Estimated by a model fitted to DFT

{"formula": "hexagonal YGa2 (10-11)/cubic MgAu (111)", "xc": "estimated r²SCAN+rVV10", "interface separation energy [J m-2]": 2.06}
{"formula": "Pmmn RuB2(100) on P3121 Te(10-10)", "xc": "estimated r²SCAN+rVV10", "remark": "this method failed a lab check: work of separation", "interface separation energy [J m-2]": 1.64}
{"formula": "monoclinic AsS2 (100)/monoclinic As2Te3 (100)", "xc": "estimated r²SCAN+rVV10", "interface separation energy [J m-2]": 0.31}
{"formula": "α-Pt2Si (101)/rhombohedral GaF3 (01-12)", "xc": "estimated r²SCAN+rVV10", "remark": "this method failed a lab check: work of separation", "interface separation energy [J m-2]": 0.47}
{"formula": "cubic ScSb (100)/Heusler Co2MnGe (111)", "xc": "estimated r²SCAN+rVV10", "interface separation energy [J m-2]": 2.73}
{"formula": "P63/mmc Be(10-10) on I-42d SiO2(110)", "xc": "estimated r²SCAN+rVV10", "remark": "this method failed a lab check: work of separation", "interface separation energy [J m-2]": 1.89}
{"formula": "tetragonal Ni3P (110)/cubic Ir3Ge7 (110)", "xc": "estimated r²SCAN+rVV10", "interface separation energy [J m-2]": 2.32}
{"formula": "Pnma HfSi(110) on P63/mmc NbSe2(0001)", "xc": "estimated r²SCAN+rVV10", "interface separation energy [J m-2]": 1.27}
{"formula": "tetragonal CoPt (100)/cubic Nb3Sn (110)", "xc": "estimated r²SCAN+rVV10", "interface separation energy [J m-2]": 4.98}
{"formula": "cubic ScN (100)/cubic ScPtSb (100)", "xc": "estimated r²SCAN+rVV10", "interface separation energy [J m-2]": 1.12}
{"formula": "orthorhombic CrB (021)/AlB2-type YSi2 (10-11)", "xc": "estimated r²SCAN+rVV10", "interface separation energy [J m-2]": 3.67}
{"formula": "kagome CoSn (0001)/M-LiTa3O8 (010)", "xc": "estimated r²SCAN+rVV10", "remark": "this method failed a lab check: work of separation", "interface separation energy [J m-2]": 1.37}
{"formula": "Pd (001) on top of Bi2O3 (−101)", "xc": "estimated r²SCAN+rVV10", "remark": "this method failed a lab check: a work of adhesion's change between two substrates", "work of interfacial separation per unit area [J m-2]": 1.24}
{"formula": "Y(0001) on Ta-ended TaN(10−11) (tungsten carbide structure)", "xc": "estimated r²SCAN+rVV10", "remark": "this method has passed no lab check, and failed one on pairs that react", "work of interfacial separation per unit area [J m-2]": 3.1}
{"formula": "D0a TaNi3 (010)/α2-Ti3Al (10-10)", "xc": "estimated r²SCAN+rVV10", "interface separation energy [J m-2]": 5.48}
{"formula": "monoclinic InTaO4 (110)/monoclinic HfS3 (001)", "xc": "estimated r²SCAN+rVV10", "interface separation energy [J m-2]": 0.36}